Estimates, from a fitted model

Columns: ML-estimated highest phonon frequency [cm⁻¹]; ML-estimated formation enthalpy [eV/atom]; ML-estimated bulk modulus B [gigapascals]; ML-estimated melting point [kelvins]
BaAl: 232 -0.25 26.5 1100
SnCuAg$_{2}$S$_{4}$: 347 -0.33 57 980
Zr$_{0.91}$Cd$_{0.09}$O$_{2}$: 737 -3.64 180 2300
TiRb$_{2}$H$_{6}$: 1770 -0.33 21.6 850
C0.3Ge0.7: 717 0.27 123 1200
Sb$_{0.98}$Bi$_{0.02}$: 149 -0.04 39.9 820
TiCr2Te3.6S0.4: 309 -0.61 50 1300
Sn$_{2}$Cr$_{2}$BaGe$_{2}$S$_{13}$: 434 -0.79 32.7 1200
Eu$_{0.08}$Gd$_{0.92}$H$_{3}$O$_{3}$: 3423 -2.09 71 960
BaSnSi0.3Ge2.7O9: 970 -2.27 102 1700
Bi$_{0.75}$Sb$_{0.25}$ (R$\bar{3}$m): 113 -0.01 34.9 620
NdHSeO$_{5}$ (P2$_{1}$/c): 1706 -1.98 73 1100
AgS$_{0.05}$Se$_{0.95}$NO: 1243 0.02 25.6 550
LaSb$_{4}$Au$_{2}$: 166 -0.49 74 1100
As$_{2}$Pd$_{3}$Se$_{8}$ (P$\bar{3}$m1): 311 -0.24 20.6 810
MgSe$_{2}$H$_{2}$: 2605 -0.62 17.6 690
AgCuCl$_{3}$: 301 -0.73 26.0 600
Cs$_{2}$Al$_{2}$Ir$_{0.15}$Sb$_{1.85}$O$_{7}$: 904 -2.33 41.7 1300
ZnCo3Mo: 295 -0.07 203 1400
Cs2HMn(ON)6: 2352 -0.65 24.2 590
ErRb$_{3}$Cl$_{6}$: 269 -2.44 16.5 1100
Co$_{2}$La$_{2}$S$_{2}$O$_{3}$: 552 -2.30 90 1800
NiS$_{1.67}$Se$_{0.33}$: 461 -0.42 86 1100
Sr2TiMnGa4Te12: 276 -0.77 28.7 1000